1. HfCu2O4 in No. 15, neutral oxygen vacancy (VO): ML-r2SCAN meta-GGA change of the net moment by a vacancy 0.016 μB